# Learned estimates of DFT results

When Pt3Sn(111) on Al2O3(11−20) (corundum structure) is calculated with ML-r2SCAN+rVV10 with HSE06 band edges, the Schottky barrier height for electrons is 3.69 eV.

When RuAl on top of AlN (000-1) is calculated with ML-r2SCAN with HSE06 band edges (remark: this method failed a lab check), the Schottky barrier height for electrons is 2.84 eV.

We ran ML-r²SCAN on a neutral missing Fe atom (VFe) in Fe6Pt4C (space group No. 83) (Fe-rich growth conditions) and found that its E_f is 1.30 eV.

We ran ML-r²SCAN on melt-quenched amorphous Ni77W16P7 (remark: a learned potential made the glass) and found that its density (d) is 11.17 g/cm^3.

When the (010) surface of Hf5Ge2Ga2 (space group Pnma) is calculated with ML-RPBE, the OH adsorption energy using the revised PBE functional of Hammer, Hansen and Nørskov is -1.96 eV.

When PuNbO4 (space group No. 15) is calculated with ML-r2SCAN+U, the effective mass (holes) is 22.7 m0.

We ran ML-r2SCAN with HSE06 band edges on Zn on Sc's site in ScF3 (space group Pm-3m) (remark: further charges may be stable) and found that its acceptor ionization energy (0/-) is 2.87 eV.

We ran ML-r²SCAN on K3Na2LiZr3S9 (space group No. 128) (300 K) and found that its isotopically pure lattice thermal conductivity is 1.06 W/m·K.